ML estimates for possibly hypothetical materials (not calculations).

IrCrZnO$_6$ (space group No. 102) by ML-DFT-r2SCAN => phonon contribution to the Helmholtz free energy (T = 600 K) -31 meV/atom
molybdenum triselenide (space group No. 40), $\mathrm{Ho_{Mo}}$ center by ML-DFT-HSE06 (remark: further charges may be stable; 4f levels left out) => E$_c$ − ε(-1/0) 0.79 eV
TaYSi$_4$B$_4$ (space group No. 127) by ML-DFT-r2SCAN => imaginary part of the dielectric constant due to interband transitions at 1 eV 25.5
Mg2VCr3MoW3O20 (space group P21) by ML-r²SCAN+U => energy offset ΔE to the next same-spin valence band 0.031 eV